Neural-network predictions for materials that may not exist.

ML-r2SCAN+rVV10 run on film of I-42d CdSnP2 (110) on Cmcm BaPdS2 (110) (remark: this method failed a lab check) finished: work of interfacial separation = 0.59 J/m²
ML-HSE06 run on Be1 Hg1 Te2 (P-4m2, no. 115) finished: estimated E_g = 1.40 eV
ML-r2SCAN run on Ir1 Sc1 Zr1 (Imma, no. 74) finished: Drude plasma energy ħΩ_p = 3.28 eV
ML-r2SCAN run on IrPd on a-Al2O3 (remark: a learned potential made the glass; this method failed a lab check) finished: effective work function = 4.89 eV